Machine-learning estimates, not calculations

{"compound": "monoclinic ZrO2", "system": "Cr in an interstitial position next to Fe in an interstitial position (Cr_i–Fe_i)", "method": "estimated HSE06", "Eb for Cr_i^{-1} + Fe_i^{-1} → (Cr_i–Fe_i)^{-2} (> 0 is attractive) [eV]": 0.53}
{"compound": "zinc blende SiGe", "system": "W incorporated on the Si sublattice next to a Ge vacancy (W_Si–V_Ge), an ordered alloy", "method": "estimated HSE06", "Eb for W_Si^{0} + V_Ge^{-2} → (W_Si–V_Ge)^{-2} (> 0 is attractive) [eV]": 2.36}
{"compound": "4H-SiC", "system": "B incorporated on the C sublattice next to Ni incorporated on the Si sublattice (B_C–Ni_Si)", "method": "ML-predicted HSE06", "Eb for B_C^{0} + Ni_Si^{0} → (B_C–Ni_Si)^{0} (> 0 is attractive) [eV]": 1.46}
{"compound": "alpha-quartz SiO2", "system": "H in an interstitial position next to K in an interstitial position (H_i–K_i)", "method": "ML-estimated HSE06", "Eb for H_i^{-1} + K_i^{-1} → (H_i–K_i)^{-2} (> 0 is attractive) [eV]": -0.38}
{"compound": "MgO", "space_group": "Fm-3m", "system": "interstitial H next to interstitial H", "method": "ML-HSE06", "remark": "shallow levels aren't counted", "transition level ε(0/-2) measured from the VBM [eV]": 5.98}
{"compound": "bixbyite In2O3", "space_group": "Ia-3", "system": "P incorporated on the In sublattice next to Ti incorporated on the In sublattice (P_In–Ti_In)", "method": "ML-estimated HSE06", "remark": "shallow levels aren't counted", "transition level ε(+3/+1) measured from the VBM [eV]": 2.3}
{"compound": "hafnon (HfSiO4)", "system": "La incorporated on the Hf sublattice next to H in an interstitial position (La_Hf–H_i)", "method": "surrogate HSE06", "Eb for neutral defects (> 0 is attractive) [eV]": 6.1}
{"compound": "beta-Ga2O3", "space_group": "C2/m", "system": "Ba on Ga's site next to Nb on Ga's site", "method": "estimated HSE06", "Eb for neutral defects (> 0 is attractive) [eV]": 2.89}